Machine-learning estimates, not calculations

P63/mcm Sc5Si3(0001) on P63mc ZnS(0001)A; surrogate r2SCAN+rVV10 (remark: this method failed a lab check: work of separation); interface separation energy: 2.35 J/m^2
film of Tl(0001) on KMgF3(110); surrogate r2SCAN+rVV10 (remark: this method failed a lab check: a work of adhesion's change between two substrates); work of interfacial separation per unit area: 0.35 J/m^2
TiAlN2(001) [rock salt (100)]/Sr3P4(100) junction; surrogate r2SCAN+rVV10 (remark: this method failed a lab check: work of separation); interface separation energy: 1.09 J/m^2
WB2(0001)/LaPd3(110) junction; surrogate r2SCAN+rVV10; interface separation energy: 3.92 J/m^2
WSe2(0001)/SrZnO2(100) junction; surrogate r2SCAN+rVV10; interface separation energy: 0.34 J/m^2
SrHg(111)/Al(100) junction; surrogate r2SCAN+rVV10; interface separation energy: 1.58 J/m^2
film of Mg(0001) on WB(110); surrogate r2SCAN+rVV10 (remark: this method has passed no lab check, and failed one on pairs that react); work of interfacial separation per unit area: 2.45 J/m^2
Pt2Ge(10-11)/RuAl(100) junction; surrogate r2SCAN+rVV10; interface separation energy: 4.37 J/m^2
Im-3m Nb(100) on I41/amd Zr9S2(001); surrogate r2SCAN+rVV10; interface separation energy: 3.77 J/m^2
LaNbO4(110)/MgSb2O6(001) junction; surrogate r2SCAN+rVV10; interface separation energy: 1.28 J/m^2
hexagonal Co(0001)/ZrB2(0001) junction; surrogate r2SCAN+rVV10; interface separation energy: 5.11 J/m^2
LaTe(100)/NaLuS2(0001) junction; surrogate r2SCAN+rVV10 (remark: this method failed a lab check: work of separation); interface separation energy: 0.3 J/m^2
In(001)/Ir4Si5(001) junction; surrogate r2SCAN+rVV10; interface separation energy: 2.25 J/m^2
Pm-3m ScAl3(100) on Pa-3 CuS2(100); surrogate r2SCAN+rVV10; interface separation energy: 3.11 J/m^2
ScSi(010)/MnGa(001) junction; surrogate r2SCAN+rVV10; interface separation energy: 2.61 J/m^2
Fm-3m NbN(100) on Immm RbO(001); surrogate r2SCAN+rVV10 (remark: this method failed a lab check: work of separation); interface separation energy: 0.33 J/m^2
NbRh3(111)/NbTe2(20-1) junction; surrogate r2SCAN+rVV10; interface separation energy: 2.03 J/m^2
P42/mnm TaO2(100) on I4/mcm W5Si3(100); surrogate r2SCAN+rVV10; interface separation energy: 1.56 J/m^2
P-62m TaN(11-20) on I4/mmm Pa(110); surrogate r2SCAN+rVV10; interface separation energy: 4.4 J/m^2
NbAs(001)/AgTaF6(001) junction; surrogate r2SCAN+rVV10 (remark: this method failed a lab check: work of separation); interface separation energy: 1.58 J/m^2
Ir3Ge7(100)/BaO(100) junction; surrogate r2SCAN+rVV10 (remark: this method failed a lab check: work of separation); interface separation energy: 1.06 J/m^2
Ba2Nb5O9(001)/BaMg2Bi2(0001) junction; surrogate r2SCAN+rVV10 (remark: this method failed a lab check: work of separation); interface separation energy: 1.11 J/m^2
BaCu2O2(100)/YScO3(110) junction; surrogate r2SCAN+rVV10; interface separation energy: 1.67 J/m^2
Co2FeAl(110)/CaZrO3(001) junction; surrogate r2SCAN+rVV10 (remark: this method failed a lab check: work of separation); interface separation energy: 1.45 J/m^2